Surrogate-model predictions

| compound | space group | system | theory | result |
|---|---|---|---|---|
| SiC | F-43m | Cr(i)^+2, 3C | ML-estimated r2SCAN | hopping barrier for long-range diffusion 2.82 eV |
| BN | F-43m | Pt interstitial carrying total charge +2, zinc-blende | surrogate HSE06 | migration enthalpy 2.1 eV |
| C | Fd-3m | Ti migration by the vacancy mechanism, diamond-cubic, on C's site, paired with a vacancy of C, charge -2 | ML-estimated r2SCAN | migration barrier 7.9 eV |
| WS2 | - | mobile interstitial Si in the +4 charge state, bulk 2H | ML-predicted r2SCAN | diffusion barrier 1.57 eV |